Machine-learning estimates, not calculations

Compound, Space group, Case, Functional, Migration barrier [eV]
SiC, "F4̄3m, cubic", "diffusion of the Cu_Si-Vac_Si complex, 3C, singly positive", surrogate r2SCAN, 4.38
BAs, "F4̄3m, cubic", "Re interstitial migration, zinc-blende, net charge 0", ML-predicted r2SCAN, 2.07
Si, -, "diffusion of the Zn_Si-Vac_Si complex, net charge 0", ML-estimated r2SCAN, 1.36
ZnO, -, "Ti interstitial migration, doubly positive", ML-estimated r2SCAN, 1.09
ZnS, F-43m, "As migration by the interstitial mechanism, zinc-blende, charge +1", ML-HSE06, 0.86
Ir, -, F interstitial migration, surrogate r2SCAN, 1.35
ZnTe, -, "diffusion of the Ge_Zn-Vac_Zn complex, doubly negative", ML-r2SCAN, 1.55
TaN, "P6̄m2, hexagonal", "diffusion of the I_Ta-Vac_Ta complex, WC-type", ML-r2SCAN, 3.7